Note: every value here is a machine-learned estimate of the named method's result; none was calculated or measured. Some random noise has been added.

Entry for the Hf-on-Si substitution directly beside one Au atom in an interstitial position in SiGe (remark: all defects neutral): estimated HSE06 pair binding energy = 2.4 eV.
Applied to SiGe, ordered as zinc blende (the real alloy is random) with C at an interstitial site sitting right next to the La-on-Ge substitution, estimated HSE06 gives the pair dissociation energy (energy needed to split the neutral pair into isolated neutral defects) as 2.5 eV.
Estimated r2SCAN predicts the interfacial work of separation (both surfaces relaxed, impurity retained by the one that binds it more strongly) for Au(111) on rhombohedral trifluoride-type AlF3(11-20) with H at a coverage of 0.40 ML trapped beneath the film (remark: not checked against measurements) to be 0.35 J/m2.
When interstitial Zn where VGe2 (CrSi2 type) meets Si(110) (remark: an idealized interface) is treated with estimated r2SCAN, the interface segregation energy (referenced to the dopant inside the semiconductor, negative if the best interface site attracts it) is -2.4 eV.
At the estimated HSE06 level, the neutral-state binding energy for the first-neighbour pair formed by the O interstitial and an extra Li atom between lattice sites in HfO2 (Pca21) is about 2.7 eV.
Entry for the dopant-decorated vacancy Ga3V in Si with interstitial Ta attached: estimated HSE06 trap binding energy (last interstitial only, all species neutral, positive if trapped) = about 2.5 eV.
The estimated HSE06 data give the defect-defect binding energy for an extra Ru atom between lattice sites paired with the F_i defect at nearest-neighbour distance in BN (F-43m) (remark: all defects neutral) as 4.58 eV.
For an interstitial W atom at the junction of PtAl2 and Ge(001) (remark: an idealized interface), we find the estimated r2SCAN bulk-to-interface transfer energy (dopant energy at the best interface site minus that in the semiconductor) to be -3.68 eV.
If estimated r2SCAN is used for the Cr_i defect where V3Ge meets Si(111) (remark: an idealized interface), the resulting segregation energy (minimum dopant energy over interface sites minus its energy within the semiconductor) is -3.2 eV.
The estimated r2SCAN prediction for the film-substrate work of separation (including relaxation, with the impurity remaining on the surface where it is more stable) of Ta(110) on YOF(0001) (rhombohedral oxyfluoride structure) with Cr at a dose of 9.7e14 cm^-2 where the two meet (remark: not checked against measurements) is 0.91 J/m2.
Here the pair binding strength (energy by which the neutral pair lies below its separate neutral constituents) for the Ni-on-Si substitution as a nearest neighbour of an extra Pd atom between lattice sites in SiGe (F-43m) is given by estimated HSE06 as 1.5 eV.
Applied to an interface between IrO2 and Si(110) containing a single F interstitial (remark: an idealized interface), estimated r2SCAN gives the segregation energy (negative when the best interface site is more stable than a site inside the semiconductor) as -1.89 eV.
The predicted trapping energy (energy released when the neutral cluster binds one more neutral interstitial) for the vacancy-dopant cluster In3V in Ge (Fd-3m) after capturing an interstitial Au atom, using estimated HSE06, is 3.0 eV.
Q: What is the estimated r2SCAN relaxed interfacial work of separation for the interface between Cr(110) and β-silicon nitride-type Si3N4(10-10) containing O at a coverage of 0.44 ML (remark: not checked against measurements)? A: about 1.76 J/m2.
When germanium with Ca on the Ge sublattice sitting right next to a single H interstitial is treated with estimated HSE06, the association energy (energy released on pairing, with all species neutral) is 2.4 eV.
